Machine-learning estimates, not calculations

formula  method  ideal work of separation [J/m²]
Pm-3m LaZn(111) on P63/mmc Ti(10-10)  ML-estimated r2SCAN+rVV10  2.9
R-3m SrCN2(01-12) on P-4m2 InGaP2(100) [zincblende (110)]  ML-estimated r2SCAN+rVV10  1